Estimated by a model fitted to DFT

| Crystal | Theory | Remark | W_sep [J m-2] |
|---|---|---|---|
| cubic GaN(100) covered by KErTe2(0001) | estimated r2SCAN+rVV10 | - | 0.92 |
| Fm-3m ZrN(100) on P-4m2 CdZnTe2(001) [zincblende (100)] | estimated r2SCAN+rVV10 | this method failed a lab check: work of separation | 1.11 |
| P63mc ZnO(11-20) on P2/c InTaO4(110) | estimated r2SCAN+rVV10 | - | 1.12 |
| Ba2PbO4(110) covered by Cu2SnTe3(010) | estimated r2SCAN+rVV10 | this method failed a lab check: work of separation | 0.65 |
| KCuO2(010) covered by TaIr3(100) | estimated r2SCAN+rVV10 | this method failed a lab check: work of separation | 0.42 |
| Ru(0001)/BeAl2O4(101) interface | estimated r2SCAN+rVV10 | this method failed a lab check: a work of adhesion's change between two substrates | 1.48 |
| Pm-3m BaZrO3(100) on Pm-3m CsPbBr3(100) | estimated r2SCAN+rVV10 | - | 1.04 |
| Sc3InN(100) covered by Ta2Te3(20-1) | estimated r2SCAN+rVV10 | - | 1.26 |